According to ML-r2SCAN+rVV10, amorphous 45.1HfO2-39.3SiO2-15.6Ta2O5 (mol%) (remark: a learned potential made the glass) has a Young's modulus of 91 GPa.
According to ML-r2SCAN+rVV10, the monolayer α-In2Se3 (octahedral indium down)/palladium (111) interface has a unrelaxed work of separation of 1.64 J/m².
According to ML-r2SCAN, the (001) Th5Cd2B8 surface in C2/m, #12 has a work function of 3.79 eV.
At the ML-HSE06+SOC level, a gallium antimonide/Al0.375Ga0.625As0.375Sb0.625 heterostructure, strained to GaSb (001) (remark: this method failed a lab check) shows a hole barrier from the first layer into the second of 0.24 eV.
At the ML-r2SCAN+rVV10 with HSE06 band edges level, a tetragonal germanium dioxide (100)/monoclinic bismuth vanadate (010) heterostructure shows a valence offset (film less substrate) of -0.71 eV.
At the ML-r2SCAN+rVV10 level, amorphous Sn17Se62S21 (remark: a learned potential made the glass) shows a formation energy of -0.09 eV/atom.
At the ML model of a dielectric-dependent hybrid+SOC level, a sodium niobate/BaxPb1−xTiO3 (x = 0.5) heterostructure, strained to AgTaO3 (001) (remark: this method failed a lab check) shows a hole barrier from the first layer into the second of -1.02 eV.
According to ML-r2SCAN, BeZnO2 in Cc (at 300 K) has an isotopically pure lattice thermal conductivity of 25.7 W/(m K).
At the ML-r2SCAN+rVV10 level, CuPd (110) on Mg-terminated potassium magnesium fluoride (001) (remark: this method failed a lab check) shows a work of separation of 0.60 J/m².
At the ML-r2SCAN level, Co3Cu in Pm-3m, #221 shows a shear modulus of 80 GPa.
At the ML-r2SCAN+rVV10 level, the monolayer zirconium trisulfide/lead (111) interface shows a unrelaxed work of separation of 0.42 J/m².
According to ML-r2SCAN+rVV10, copper (001) on magnesium fluoride (100) (remark: this method failed a lab check) has a work of separation of 0.38 J/m².
According to ML-r2SCAN, ZrZn8Ge3Si4P16 in I-4, #82 (temperature: 300) has a mean lattice thermal conductivity with one isotope of each element at 300 K by the Boltzmann equation in r2SCAN of 19.7 W/(m K).
At the ML-r2SCAN+U, with HSE06's ε∞ level, Ba3Fe2O5 in Immm, #71 shows a static dielectric constant of 17.4.
According to an ML model of the study of adsorption in HSE06 (starting from r2SCAN's structures), the (201) Pt3Bi4 surface in C2/m, #12 has an adsorption energy of H by HSE06 of 0.02 eV.
According to ML-DD-RSH-CAM, Na on Ca's site in CaB4S7 in Pmn21 (remark: further charges may be stable) has a transition level above valence band (0/-1) of 0.60 eV.
At the ML-r2SCAN level, Zr2SiN4 in P212121, #19 shows a shear modulus of 110 GPa.
At the ML-r2SCAN+rVV10 level, the monolayer zirconium diselenide/vanadium ditelluride interface shows a unrelaxed work of separation of 0.28 J/m².
According to ML-r2SCAN+rVV10 with HSE06 band edges, I4/mmm SnF4(001) on Fm-3m Li2Se(110), fit 2 has a valence offset (film less substrate) of -5.23 eV.
At the ML-r2SCAN level, Sr3CaLa4Ga8Ag4Pt6 in P4/mmm, #123 shows a plasma frequency of 3.46 eV.
According to ML-RPBE, the (110) CaNiCuGa2 surface in I-4m2, #119 has an adsorption energy of O by RPBE of -0.88 eV.
At the ML model of a learned potential level, amorphous 54MgO-37SiO2-9TiO2 (mol%) shows a density of 2.80 g/cm³.
According to ML-HSE06, a Cl substitutional on Te in Ca2LaInTe4 in I4/mmm, #139 (remark: further charges may be stable) has a transition level above valence band (+1/0) of 0.51 eV.
According to ML-PBEsol, Fe6ZnInC2 in Fm-3m has a formation energy of 0.00 eV/atom.